an ML model of a dielectric-dependent hybrid + SOC gives the junction between SrTiO3 and Ba0.5Ca0.5HfO3 on a (001) KNbO3 substrate (remark: this method failed a lab check) a hole barrier from the first layer into the second of 0.72 eV. ML-r2SCAN gives a neutral Mg-site vacancy (VMg) in Ni2Mg5Ca [Immm] (magnesium-rich environment) a formation energy of 1.17 eV. ML-r2SCAN+rVV10 gives Cu(111) in contact with MoB(112) (α-MoB structure) (remark: this method failed a lab check) a work of separation of 3.58 J/m². ML-r2SCAN predicts that crystalline Mn3TaN4 on amorphous Al2O3 (remark: a learned potential made the glass; this method failed a lab check) has an effective work function of 3.85 eV. ML-r2SCAN gives SiO2/HfO2 (amorphous, oxide dipole layer with Mg/P = 75/25) (remark: a learned potential made the glass; this method failed a lab check; the HfO2 is largely crystalline) a threshold shift of -0.314 V. ML-r2SCAN+rVV10 predicts that amorphous Ag0.05P0.02Se0.93 (remark: a learned potential made the glass) has a density of 4.49 g/cm³. ML-r2SCAN predicts that V2HfSrO8 [C2/m] has a mean electron effective mass of 1.44 electron masses. ML-r2SCAN predicts that Au6BiS6 [Cm] has a plasma frequency of 1.98 eV. ML-r2SCAN+rVV10 with HSE06 band edges predicts that hexagonal Ti5Si3(10-10)/rhombohedral KPrO2(10-14) (remark: this method failed a lab check; 4f levels left out) has an electron barrier of 0.53 eV. ML-r2SCAN with hybrid band edges predicts that the Ge/a-Al0.9Si0.1O1.33N0.15 interface (remark: a learned potential made the glass; this method failed a lab check) has an electron barrier of 2.77 eV. ML-r2SCAN+rVV10 predicts that a film of L12 CuAu3(110) on cubic V3Si(110) (remark: this method failed a lab check) has a work of separation of 4.57 J/m². ML-r2SCAN predicts that NbSn3Ce3PbO14 [P2_1] has a mean lattice thermal conductivity with one isotope of each element at 300 K by the Boltzmann equation in r2SCAN of 1.71 W/(m K).